Surrogate-model predictions

θ-Al2O3, C on Al's site next to Mg on Al's site / estimated HSE06 / neutral complex dissociation energy: 4.9 eV